formula  space group  theory  remark  result
In2PtSe4  I4/m  ML-GW (G0W0@r2SCAN)  -  estimated smallest valence-to-conduction band separation at the same k-point 2.17 eV
Gd8Dy3Pb2Se4I6  C2  ML-r2SCAN+rVV10  4f moments left out  largest local moment 7.3 μ_B